Task: estimate the ML-r²SCAN result for Lu3S4 (041) (Cmmm, no. 65).
Answer: work function 3.32 eV

Q: What does ML-r2SCAN+rVV10 with HSE06 band edges give for I4/mmm CaO2(001) on R-3m Bi2Te3(0001)?
A: The valence offset (film less substrate) is -1.06 eV.

Task: estimate the ML-r2SCAN+rVV10 result for amorphous ZrAlScOxNy (Zr:Al:Sc = 88:7:5, O:N = 35:65) (remark: a learned potential made the glass).
Answer: density 5.38 g/cm³

Task: estimate the ML-r2SCAN+rVV10 result for a film of tetragonal AlInP2 (112) [zincblende (110)] on rhombohedral BaTiO3 (11-20) (remark: this method failed a lab check).
Answer: work of separation 1.50 J/m²

Q: What does ML-r²SCAN give for In and Sn on each other's sites in ZnIn2SnAs4 (I-42m) (charge: 0)?
A: The energy to exchange two nearby atoms is 0.10 eV.

Task: estimate the ML-r2SCAN+rVV10 result for a film of orthorhombic inverse perovskite Sr3SiO (100) on cubic SiGe (110) (remark: this method failed a lab check).
Answer: work of separation 1.66 J/m²

Q: What does ML-HSE06 with spin-orbit coupling give for YSb5O14 (P21, no. 4)?
A: The estimated band gap is 2.94 eV.

Task: estimate the ML-r2SCAN, from the Fermi surface result for ScMg2Se3 (C2/m, no. 12).
Answer: mean plasma frequency 2.78 eV

Task: estimate the ML-PBEsol result for Ga5CuTi4 (100) (P4/m, no. 83).
Answer: surface energy 1.85 J/m2

Task: estimate the ML-r²SCAN result for AlMg6 (110) (Cmcm, no. 63).
Answer: work function 3.72 eV

Task: estimate the ML-r2SCAN+rVV10 result for LaBi3Se6 (10-2) (P21/m, no. 11) (from the bulk band edges).
Answer: ionization energy 5.40 eV

Task: estimate the ML-r2SCAN+U+rVV10 result for KLiMnI4 (I-4).
Answer: hole mass 3.06 m_e